Machine-learning estimates, not calculations

## cubic Mg3P2(110) on cubic RbGeI3(110)
estimated r²SCAN+rVV10 results
work of separation (WoS): 0.67 J m-2

## cubic TmTl(111) on rhombohedral RbYS2(10-14)
estimated r²SCAN+rVV10 results
remark: this method failed a lab check: work of separation
work of separation (WoS): 0.97 J m-2

## P4/mbm Nb3Si2(111) on I4/mcm CuAl2(211)
estimated r²SCAN+rVV10 results
work of separation (WoS): 3.34 J m-2

## Cd(0001) on Si-ended Mo3Si(110) (A15 structure)
estimated r²SCAN+rVV10 results
remark: this method has passed no lab check, and failed one on pairs that react
interfacial cleavage energy: 1.44 J m-2

## P42/mnm IrO2(101) on P42/mnm CrO2(100)
estimated r²SCAN+rVV10 results
work of separation (WoS): 1.73 J m-2

## P6222 NbGe2(10-10) on P3221 SiO2(10-11)
estimated r²SCAN+rVV10 results
remark: this method failed a lab check: work of separation
work of separation (WoS): 2.22 J m-2

## orthorhombic CuTe(001) on tetragonal VNi3(112)
estimated r²SCAN+rVV10 results
work of separation (WoS): 1.71 J m-2

## orthorhombic ZrGe2(021) on rhombohedral SrSn2As2(0001)
estimated r²SCAN+rVV10 results
work of separation (WoS): 0.77 J m-2

## Sr(111) bonded to Mo-ended Mo3Si(110) (A15 structure)
estimated r²SCAN+rVV10 results
remark: this method has passed no lab check, and failed one on pairs that react
interfacial cleavage energy: 2.26 J m-2

## tetragonal RuO2(110) on hexagonal LaZn5(11-21)
estimated r²SCAN+rVV10 results
work of separation (WoS): 2.9 J m-2

## tetragonal Nb4O5(100) on orthorhombic Ag2SeO4(011)
estimated r²SCAN+rVV10 results
remark: this method failed a lab check: work of separation
work of separation (WoS): 2.17 J m-2

## P63/mmc Ti(10-11) on Pm-3n Nb3Ge(110)
estimated r²SCAN+rVV10 results
work of separation (WoS): 4.39 J m-2

## 4H SiC(0001)B on orthorhombic Na2PtO2(011)
estimated r²SCAN+rVV10 results
work of separation (WoS): 1.82 J m-2

## hexagonal VB2(10-12) on rhombohedral Ni3S2(21-31)
estimated r²SCAN+rVV10 results
work of separation (WoS): 2.45 J m-2

## Pbcn Mo2C(010) on P63/mmc Ti3AlC2(0001)
estimated r²SCAN+rVV10 results
work of separation (WoS): 4.66 J m-2

## CuAu(101) bonded to MoO2(010) (tugarinovite structure)
estimated r²SCAN+rVV10 results
remark: this method has passed no lab check, and failed one on pairs that react
interfacial cleavage energy: 0.85 J m-2

## trigonal ZrS2(0001) on rhombohedral NaRhO2(0001)
estimated r²SCAN+rVV10 results
work of separation (WoS): 0.94 J m-2

## cubic AlAs(100) on cubic CaF2(110)
estimated r²SCAN+rVV10 results
work of separation (WoS): 1.18 J m-2

## cubic Fe4N(111) on cubic Co(111)
estimated r²SCAN+rVV10 results
work of separation (WoS): 5.08 J m-2

## Fd-3m HfMo2(111) on Im-3m Mo(111)
estimated r²SCAN+rVV10 results
work of separation (WoS): 5.38 J m-2

## rhombohedral Ti5Al2C3(0001) on cubic LiTl(100)
estimated r²SCAN+rVV10 results
work of separation (WoS): 2.57 J m-2

## F-43m BN(110) on R-3c GaF3(01-12)
estimated r²SCAN+rVV10 results
work of separation (WoS): 0.8 J m-2

## cubic LaMg3(111) on cubic PdCu3(111)
estimated r²SCAN+rVV10 results
work of separation (WoS): 2.97 J m-2

## P63/mmc AuSn(10-11) on Fm-3m ThO2(110)
estimated r²SCAN+rVV10 results
remark: this method failed a lab check: work of separation
work of separation (WoS): 0.89 J m-2